Estimates, from a fitted model

For each compound: ML-estimated band gap energy [eV]; ML-estimated Debye characteristic temperature [K]; ML-estimated high-frequency dielectric constant; ML-estimated volume per atom [Å³]; ML-estimated volume modulus [GPa]
MoRuSn (F-43m): 0.23 335 25.2 17.71 178
K4SnSe4: 2.3 161 3.86 34.0 16.6
KSmGeTe4: 1.1 144 7.8 34.8 19.2
SnSb0.6Bi1.4Te4: 0.21 157 38.6 32.4 35.1
AlCu0.9Ag0.1GeSe4: 1.9 253 7.4 23.2 46.2
Ni0.3Cu0.7B2O4: 3.6 784 3.27 8.56 182
Al3Cl0.96Br0.04O4: 7.4 667 2.85 11.97 121
InSnSb0.85As0.15Se: 0.44 173 14.1 28.9 36.5